Surrogate-model predictions

ML-HSE06 predicts that interstitially diffusing Co with charge +1 in SiC [P63mc] (4H) has a migration barrier of 2.29 eV.
surrogate r2SCAN predicts that the Bi interstitial [+1] in LiTaO3 [R3c] (rhombohedral) has a kinetic barrier to long-range diffusion of 1.23 eV.